According to an ML model of a dielectric-dependent hybrid with spin–orbit coupling, the interface of β-Al0.5In0.25Ga1.25O3 with β-(In0.25Ga0.75)2O3, (010) orientation, at the in-plane lattice constant of β-Al0.25Ga1.75O3 (remark: this method failed a lab check) has a CBO (second layer − the first layer) of -0.74 eV.
According to ML-r2SCAN, the (11-20) surface of Ti2PTe [R3m] has a specific surface energy of 0.87 J/m^2.
At the ML-r2SCAN level, KNb2InMoAu6 [I-4m2] shows a Drude plasma frequency of 3.07 eV.
At the ML model of a dielectric-dependent hybrid with spin–orbit coupling level, the interface of KTa0.25Nb0.75O3 with Ba0.5Pb0.5SnO3, (001) orientation, at the in-plane lattice constant of YInO3 (remark: this method failed a lab check) shows a CBO (second layer − the first layer) of 0.19 eV.